Calculated results with some random noise added

Task: estimate the approximate HSE06 result for S on N's site next to Sn on Ga's site in wurtzite GaN (P63mc).
Answer: binding energy at E_F = the conduction band's bottom -0.48 eV